Neural-network predictions for possibly hypothetical materials (not first-principles results).

Compound; Space group; Theory; Maximum longitudinal piezoelectric stress coefficient [C/m²]
La7Cr2Te7O31; P21; ML-r²SCAN+U and HSE06; 0.6
Ra2GeSiP4; Cc; ML-DFT (r2SCAN); 0.3
Ba7Ce4GeO18; Cc; ML-DFT (r2SCAN); 0.8
MgCd2ZnTe4; I-4; ML-r²SCAN+rVV10 and r²SCAN; 0.1
AgGaSeS; Cc; ML-DFT (r2SCAN); 0.3
Ca3WSe2S4; Pmn21; ML-DFT (r2SCAN); 0.3
Mg2TiB2MoO10; Fdd2; ML-DFT (r2SCAN); 1.3
K2AlF9; P321; ML-DFT (r2SCAN); 0.1
Na2CaC3N16; I-43m; ML-DFT (r2SCAN); 0.1
InGaSe3; Cc; ML-r²SCAN+rVV10 and r²SCAN; 0.2
Ba3CaSi8O8N8; P1; ML-DFT (r2SCAN); 0.4
BiNi2InO6; R3; ML-DFT (r2SCAN); 0.8
Cs2PtF6; P321; ML-DFT (r2SCAN); 0.0
Na2Mg2InP2O9; R3; ML-DFT (r2SCAN); 0.7
NaYTiSb2O9; P312; ML-PBEsol+U; 0.1
Ag2GaInS4; I-4; ML-DFT (r2SCAN); 0.4